Surrogate-model predictions

Calculations on substitutional beryllium on the silicon sublattice next to an oxygen atom at an interstitial site in β-Si3N4 in P63/m with estimated HSE06 yield a Fermi-level-dependent binding energy at the conduction band's bottom of -1.53 eV.

With ML-HSE06, we obtain for the Hf_Ti-Sb_Ti complex in antiferrodistortive SrTiO3 (remark: shallow levels aren't counted) a E(+1/0) − E_VBM of 3.39 eV.

Calculations on the Al_W-V_Se complex in bulk 2H-WSe2 with ML-HSE06 yield a charge-conserving binding energy for Al_W(0) + v_Se(0) → Al_W–v_Se(0) of 0.9 eV.

With ML-predicted r2SCAN, we obtain for Be on the B site paired with a B vacancy in charge state -4 in BAs (zinc-blende) a diffusion barrier of 3.3 eV.

Calculations on the Sc_Si substitutional defect adjacent to Ca at a site normally held by Si in 4H-SiC with estimated HSE06 yield a charge-conserving binding energy for Ca_Si(0) + Sc_Si(-1) → Ca_Si–Sc_Si(-1) of 0.08 eV.

Calculations on the Fe_Al-V_Al pair in theta-Al2O3 with ML-predicted HSE06 (remark: shallow levels aren't counted) yield a -1/-2 level, VBM-referenced of 1.86 eV.

With ML-predicted r2SCAN, we obtain for Ru_i^+2 in rhombohedral LiTaO3 a migration barrier of 2.68 eV.

Calculations on B at an Al site paired with a Sc_La substitution in rhombohedral LaAlO3 in R-3c with estimated HSE06 yield a neutral complex dissociation energy of 0.1 eV.

Calculations on a complex of a single H interstitial and the Mo-on-Ga substitution at nearest-neighbour separation in wurtzite GaN with ML-estimated HSE06 yield a binding energy (positive if they attract) (Mo_Ga(+1) + H_i(+1) → Mo_Ga–H_i(+2)) of -0.02 eV.

With surrogate HSE06, we obtain for the nearest-neighbour configuration of one Li atom in an interstitial position and Pd at a site normally held by Si in Si-I a binding energy of the +1 complex of 0.32 eV.

Calculations on In on Zr's site next to a vacancy of O in HfZrO4 in Pc (an ordered alloy) with ML-HSE06 (remark: shallow levels aren't counted) yield a transition level above valence band (+2/+1) of 0.41 eV.

Calculations on P on Si's site next to interstitial vanadium (V, which isn't a vacancy) in ZrSiO4 in I41/amd with ML-predicted DFT-HSE06 (remark: shallow levels aren't counted) yield a (2+/3+) thermodynamic transition level above the valence band edge of 3.15 eV.

With estimated HSE06, we obtain for a complex of a copper interstitial and a fluorine interstitial in monoclinic HfO2 (remark: shallow levels aren't counted) a +2/+1 level, VBM-referenced of 0.99 eV.

Calculations on a nearest-neighbor pair of a Fe atom at an interstitial site and a Re_W substitution in 2H-WS2 with surrogate HSE06 (remark: shallow levels aren't counted) yield a E(+1/0) − E_VBM of 1.23 eV.

Calculations on a nearest-neighbor pair of a V_Sb vacancy and an yttrium atom occupying a gallium site in zinc-blende GaSb with ML-HSE06 (remark: shallow levels aren't counted) yield a +1/-1 level relative to the VBM of 0.34 eV.

Calculations on a complex of one C atom in place of a host O atom and the In interstitial at nearest-neighbour separation in bixbyite In2O3 in Ia-3 with estimated HSE06 (remark: shallow levels aren't counted) yield a +1/0 level, VBM-referenced of 2.52 eV.